Approximate values from a learned model for possibly hypothetical materials (not first-principles results).

Calculations on Sr3Sc4O9 in R3, #146 with ML-r²SCAN yield a bulk modulus of 135 GPa.

Calculations on a film of rhombohedral gallium fluoride (10-14) on cubic copper niobium sulfide (110) with ML-r²SCAN+rVV10 (remark: this method failed a lab check) yield a work of separation of 0.84 J/m².

With ML-r²SCAN, we obtain for the (0001) surface of ZnGe(BO3)2 in R-3 an ionization energy of 6.46 eV.

With ML-r²SCAN, we obtain for the NaPmMgZn3Mo2O12(30-2) surface in P21/c, #14 (remark: 4f levels left out) an ionization energy of 6.42 eV.

With ML-r²SCAN, we obtain for the YHg2(0001) surface in P6/mmm, #191 a surface energy of 0.98 J/m2.

With ML-r²SCAN, we obtain for KLiSe in Pnma, #62 (at T = 300 K) an isotopically pure lattice thermal conductivity of 2.22 W/(m K).

Calculations on a dilute Mn solute in P in Cmce with ML-r²SCAN+rVV10 yield a heat of solution from its element of 0.64 eV.

With ML-r²SCAN, we obtain for LaAlCO in P-6, #174 a shear modulus of 73 GPa.

With ML-r²SCAN, we obtain for Ca2MnIn9 in P4/mmm an energy of formation of -0.29 eV/atom.

With ML-r²SCAN+rVV10, we obtain for Ac2Ga2Cl in R3m, #160 an estimated band gap of 0.00 eV.

Calculations on Zn incorporated on the Mg sublattice in MgHg3S4 in P-43m, #215 with ML-HSE (remark: further charges may be stable) yield a transition level above valence band (+1/0) of 0.02 eV.

Calculations on PdSe in R-3c, #167 with ML-HSE yield an estimated band gap of 0.00 eV.